crystal & method & interface dipole [eV] \\
\hline
CdCl$_2$(0001) covered by BaSb$_2$O$_6$(10$\bar{1}$2) & ML-r²SCAN+rVV10 & 0.19 \\
P63mc CdSe(11-20) on P4/nmm ThOTe(001) & ML-r²SCAN+rVV10 & 0.24 \\
Fm-3m LiF(100) on F-43m CdO(100) & ML-r²SCAN+rVV10 & -0.39 \\
InGaN$_2$(100) [wurtzite (11-20)] covered by ZnTe(110) & ML-r²SCAN+rVV10 & 0.29 \\
ZrSe$_2$(0001) covered by Mo$_2$C(111) & ML-r²SCAN+rVV10 & -1.22 \\
Ca$_2$SiO$_4$(100) covered by 1T'-MoTe$_2$(001) & ML-r²SCAN+rVV10 & 0.67 \\
Sr$_3$SiO$_5$(110) covered by BaAu$_2$P$_4$(001) & ML-r²SCAN+rVV10 & 2.41 \\
BaAgSb(10$\bar{1}$2) covered by RuO$_2$(110) & ML-r²SCAN+rVV10 & 2.12 \\
SrO$_2$(001) covered by Co$_2$Si(001) & ML-r²SCAN+rVV10 & 0.06 \\
I41/amd YSi2(001) on Cmcm SnSe(010) & ML-r²SCAN+rVV10 & 0.29 \\
P21/m HfSe3(001) on Fd-3m La2Hf2O7(110) & ML-r²SCAN+rVV10 & -0.08 \\
SiC$_2$N$_4$(111) covered by HfTe$_5$(010) & ML-r²SCAN+rVV10 & -0.29 \\
P4/nmm ThOTe(001) on Pnma Sb2S3(100) & ML-r²SCAN+rVV10 & 0.06 \\
InBO$_3$(10$\bar{1}$4) covered by monoclinic ZrO$_2$(11$\bar{1}$) & ML-r²SCAN+rVV10 & -0.25 \\
MgBr$_2$(0001) covered by TiAl(110) & ML-r²SCAN+rVV10 & 0.67 \\
PbF$_2$(110) covered by Cu$_3$Al(100) & ML-r²SCAN+rVV10 & 1.35 \\
MoSe$_2$(0001) covered by AlGaN$_2$(100) [wurtzite (11-20)], coincidence cell 2 & ML-r²SCAN+rVV10 & 0.27 \\
SrN$_2$O$_6$(100) covered by ScPdSb(100) & ML-r²SCAN+rVV10 & -0.59 \\
MgGeP$_2$(110) covered by β-W(100) & ML-r²SCAN+rVV10 & 0.59 \\
MnO(100) covered by Y$_2$Si$_2$O$_7$(110) & ML-r²SCAN+rVV10 & 0.27 \\
MgAl$_2$O$_4$(111) covered by HoS(100) & ML-r²SCAN+rVV10 & 2.29 \\
SnO$_2$(100) covered by Y$_4$C$_5$(100) & ML-r²SCAN+rVV10 & -2.43 \\
P63/mmc AuSn(10-11) on Fd-3m Ge(100) & ML-r²SCAN+rVV10 & 0.02 \\
WS$_2$(0001) covered by ZnSnP$_2$(100) & ML-r²SCAN+rVV10 & -0.02 \\
CaZrO$_3$(010) covered by MgSiAs$_2$(101), coincidence cell 2 & ML-r²SCAN+rVV10 & 1.23 \\
Fm-3m Rb2Se(110) on Fm-3m HfO2(110) & ML-r²SCAN+rVV10 & -1.02 \\
CaSO$_4$(001) covered by LiGa(100) & ML-r²SCAN+rVV10 & 0.70 \\
YBO$_3$(100) covered by AlAs(110) & ML-r²SCAN+rVV10 & 2.27 \\
I4/mmm MoSi2(001) on I-42d CuGaS2(110) & ML-r²SCAN+rVV10 & -0.27 \\
TiCoSb(110) covered by LaOF(001) & ML-r²SCAN+rVV10 & -0.44 \\
AlGaN$_2$(100) [wurtzite (11-20)] covered by GdScO$_3$(100) & ML-r²SCAN+rVV10 & -0.97 \\
P21/m HfSe3(001) on F-43m HoNiSb(110), fit 2 & ML-r²SCAN+rVV10 & 1.29 \\